Estimates, from a fitted model

Columns: ML-estimated enthalpy of formation from the elements [eV/atom]; ML-estimated highest zone-center phonon frequency [meV]
BaY | -0.01, 13.8
GaRbH4 [Pnma] | -0.23, 228
K3BO | -0.8, 77.1
Nd3Bi4Pt7 | -0.80, 21.6
Nb2K3B3S11 | -1.0, 104
ZnCl2H12O6 | -1.1, 438
NbAl1.03Cu0.97 [P63/mmc] | -0.34, 49.7
Ga1.93Sn0.07O3 | -2.2, 96.7
ordered Na0.5K2.5N | 0.08, 45.2
NiCeO3 | -2.7, 75.9
Al0.97B0.03N [P63mc] | -1.6, 101
Ba3GeO5 | -2.8, 93.1
NiSn2 | -0.24, 22.2
Zr0.79La0.21O1.909 | -3.8, 95.1
PrNaK2Cl6 | -2.4, 33.0
AuAgRb2Br6 | -1.0, 27.6